Machine-learning estimates, not calculations

ML-r²SCAN+rVV10 run on Cmcm CaAg(111) on Fddd TiSi2(111) finished: work of separation per unit area = 1.84 J/m^2
ML-r²SCAN+rVV10 run on P2₁3 PtAl(110)/Fd3̄m ZnGa₂O₄(110) (remark: this method failed a lab check: work of separation) finished: work of separation per unit area = 2.06 J/m^2
ML-r²SCAN+rVV10 run on Pm-3n Nb3Ge(100) on P4132 Nb3Al2C(100) finished: work of separation per unit area = 4.49 J/m^2
ML-r²SCAN+rVV10 run on I4/mmm ZrH₂(101)/R3̄m BaNiF₆(112̄0) (remark: this method failed a lab check: work of separation) finished: work of separation per unit area = 3.7 J/m^2
ML-r²SCAN+rVV10 run on Pm3̄m YPt₃(111)/P4/mmm Sr₂Nb₅O₉(001) finished: work of separation per unit area = 1.82 J/m^2
ML-r²SCAN+rVV10 run on P4/mmm TaRu(101)/I4̄2d AgGaTe₂(110) (remark: this method failed a lab check: work of separation) finished: work of separation per unit area = 2.08 J/m^2
ML-r²SCAN+rVV10 run on Pm-3m MgAg(110) on I4/mcm W5Si3(100) finished: work of separation per unit area = 2.09 J/m^2
ML-r²SCAN+rVV10 run on Im3̄m Li(100)/P2/c YTaO₄(010) (remark: this method failed a lab check: work of separation) finished: work of separation per unit area = 0.94 J/m^2
ML-r²SCAN+rVV10 run on I4̄2d MgGeAs₂(110)/Fm3̄m Li₂S(110) finished: work of separation per unit area = 1.05 J/m^2
ML-r²SCAN+rVV10 run on P-3m1 Nd2O2S(0001) on Pnma SrCaSi(100) finished: work of separation per unit area = 0.75 J/m^2
ML-r²SCAN+rVV10 run on P4/mmm FePt(001)/R3̄m NaTmS₂(101̄4) (remark: this method failed a lab check: work of separation) finished: work of separation per unit area = 2.27 J/m^2
ML-r²SCAN+rVV10 run on P6̄m2 MoC(101̄1)/I4/mmm Ba₂ZrO₄(001) (remark: this method failed a lab check: work of separation) finished: work of separation per unit area = 0.88 J/m^2
ML-r²SCAN+rVV10 run on I-4 Ni3P(110) on Pm-3m YZn(110) finished: work of separation per unit area = 2.97 J/m^2
ML-r²SCAN+rVV10 run on P6₃/mmc RhTe(101̄0)/Fddd Ag₂SO₄(011) (remark: this method failed a lab check: work of separation) finished: work of separation per unit area = 0.69 J/m^2
ML-r²SCAN+rVV10 run on R3̄m HgIn(011̄2)/R3m KBrO₃(112̄0) (remark: this method failed a lab check: work of separation) finished: work of separation per unit area = 0.48 J/m^2
ML-r²SCAN+rVV10 run on Pm3̄m SrTl(110)/P4₂/mnm CrO₂(101) finished: work of separation per unit area = 2.33 J/m^2
ML-r²SCAN+rVV10 run on P4/mmm BaNb7O9(001) on P63/mmc Ti(10-10) finished: work of separation per unit area = 2.93 J/m^2
ML-r²SCAN+rVV10 run on F4̄3m VFeSb(110)/I4̄2d CdSnP₂(110) finished: work of separation per unit area = 2.43 J/m^2
ML-r²SCAN+rVV10 run on Fd3̄m Si(110)/F4̄3m BeTe(100) finished: work of separation per unit area = 1.44 J/m^2
ML-r²SCAN+rVV10 run on C2/m CoGe(110)/P6₃/mmc Ho(101̄0) finished: work of separation per unit area = 3.59 J/m^2
ML-r²SCAN+rVV10 run on Ca(001)/B-terminated Mo₂B(001) (remark: this method has passed no lab check, and failed one on pairs that react) finished: interface separation energy = 2.48 J/m^2
ML-r²SCAN+rVV10 run on P63/mmc Mg(0001) on Pm-3m Ti3AlN(111) finished: work of separation per unit area = 2.12 J/m^2
ML-r²SCAN+rVV10 run on Co(0001)/ε-TaN-structured TaN(101̄1) (remark: this method has passed no lab check, and failed one on pairs that react) finished: interface separation energy = 3.46 J/m^2
ML-r²SCAN+rVV10 run on Im-3m Li(110) on P63mc MgTe(10-10) (remark: this method failed a lab check: work of separation) finished: work of separation per unit area = 0.83 J/m^2